Predictions of a model fitted to DFT for known or invented materials (not simulated directly):

With ML-r2SCAN+rVV10 with HSE06 band edges, we obtain for ZrO2 (110) (polar orthorhombic hafnia type) covered by Al3Sc (111) an electron barrier of 1.42 eV. With ML-r2SCAN+rVV10 with HSE06 band edges, we obtain for Hf-terminated orthorhombic perovskite-structured SrHfO3 (010) covered by Cu3Au (111) an electron barrier of 2.70 eV. Calculations on β-YF3-structured YF3 (010) covered by Fe (110) with ML-r2SCAN+rVV10 with HSE06 band edges yield an electron barrier of 3.59 eV. Calculations on GeO2 (0001) (quartz type) covered by Na (110) with ML-r2SCAN+rVV10 with HSE06 band edges yield an electron barrier of 0.14 eV. With ML-r2SCAN+rVV10 with HSE06 band edges, we obtain for Si3N4 (10−10) (β-silicon nitride type) covered by Pt3Sn (111) an electron barrier of 4.08 eV. With ML-r2SCAN+rVV10 with HSE06 band edges, we obtain for Co(0001) on BeAl2O4(101) (olivine structure) an electron barrier of 4.60 eV. Calculations on ZrO2 (100) (polar orthorhombic hafnia type) covered by Na (110) with ML-r2SCAN+rVV10 with HSE06 band edges yield an electron barrier of 0.74 eV. With ML-r2SCAN+rVV10 with HSE06 band edges, we obtain for lithiophosphate-structured Li3PO4 (110) covered by Pd (111) an electron barrier of 5.18 eV. Calculations on Sn-terminated orthorhombic perovskite-structured SrSnO3 (010) covered by Sb (0001) with ML-r2SCAN+rVV10 with HSE06 band edges yield an electron barrier of 1.05 eV. Calculations on Sr-terminated orthorhombic perovskite-structured SrHfO3 (010) covered by Li (110) with ML-r2SCAN+rVV10 with HSE06 band edges yield an electron barrier of 1.45 eV. Calculations on Pt(111) on Y2Si2O7(110) (thortveitite structure) with ML-r2SCAN+rVV10 with HSE06 band edges yield an electron barrier of 3.32 eV. With ML-r2SCAN+rVV10 with HSE06 band edges, we obtain for Zr(0001) on KCl(110) (rock salt structure) an electron barrier of 1.38 eV. With ML-r2SCAN+rVV10 with HSE06 band edges, we obtain for wurtzite-structured BeO (10−10) covered by Pt3Sn (111) an electron barrier of 5.75 eV. With ML-r2SCAN+rVV10 with HSE06 band edges, we obtain for Al2O3 (0001) (corundum type) covered by Rh (111) an electron barrier of 5.66 eV. With ML-r2SCAN+rVV10 with HSE06 band edges, we obtain for scheelite-structured LiYF4 (112) covered by Tl (0001) an electron barrier of 3.39 eV. With ML-r2SCAN+rVV10 with HSE06 band edges, we obtain for zircon-structured ScPO4 (100) covered by Au (001) an electron barrier of 2.48 eV. With ML-r2SCAN+rVV10 with HSE06 band edges, we obtain for B-type pentoxide-structured Nb2O5 (111) covered by Tl (0001) an electron barrier of 0.50 eV. Calculations on Pt(111) on Ca-ended CaTiO3(010) (orthorhombic perovskite structure) with ML-r2SCAN+rVV10 with HSE06 band edges yield an electron barrier of 1.74 eV. With ML-r2SCAN+rVV10 with HSE06 band edges, we obtain for orthorhombic perovskite-structured LaGaO3 (100) covered by Au (111) an electron barrier of 2.56 eV. With ML-r2SCAN+rVV10 with HSE06 band edges, we obtain for orthorhombic perovskite-structured NaTaO3 (001) covered by Al (111) an electron barrier of -0.05 eV. With ML-r2SCAN+rVV10 with HSE06 band edges, we obtain for rutile-structured MgF2 (100) covered by In (101) an electron barrier of 1.94 eV. With ML-r2SCAN+rVV10 with HSE06 band edges, we obtain for Cr(110) on PbO(001) (litharge structure) an electron barrier of 0.54 eV. With ML-r2SCAN+rVV10 with HSE06 band edges, we obtain for SiO2 (0001) (quartz type) covered by Pb (001) an electron barrier of 1.84 eV. With ML-r2SCAN+rVV10 with HSE06 band edges, we obtain for β-NaFeO2-structured LiGaO2 (010) covered by Re (0001) an electron barrier of 1.39 eV.